Approximate values from a learned model for known or invented materials

Task: estimate the ML-RPBE result for the (113) surface plane of Zr$_2$WC$_3$ in C2/m.
Answer: H adsorption energy (RPBE) -0.1 eV

Task: estimate the ML-r2SCAN+rVV10 result for amorphous In59Ga22Si19 oxide (remark: a learned potential made the glass).
Answer: mass density ρ$_m$ 5.7 g cm⁻³

Task: estimate the ML-r2SCAN meta-GGA result for LiSnSc5V2N8 in P2/m.
Answer: predicted E$_g$ 0.0 eV

Task: estimate the ML-r2SCAN meta-GGA result for Fe–Zr–Hf glass (81 at.% Fe, 11 at.% Zr and 8 at.% Hf) (remark: a learned potential made the glass).
Answer: formation energy relative to the pure elements 0.1 eV atom⁻¹

Task: estimate the ML-r2SCAN meta-GGA result for the (110) surface plane of CaBiO$_2$ in Cmcm.
Answer: surface energy per unit area 0.4 J/m²

Q: What does ML-r2SCAN+rVV10 give for TlCeCl$_5$ in C2/c?
A: The predicted E$_g$ is 1.3 eV.

Task: estimate the ML-r2SCAN+rVV10 with HSE06 band edges result for Al at the Mg position (Al$_{\mathrm{Mg}}$) in Mg$_2$TeSe in I-42d (in the growth that favours it most) (remark: further charges may be stable).
Answer: defect formation enthalpy with the Fermi energy at midgap 0.0 eV

Q: What does ML-r2SCAN+rVV10 give for Ba4AuS3 in I41/a?
A: The ħω_p is 1.5 eV.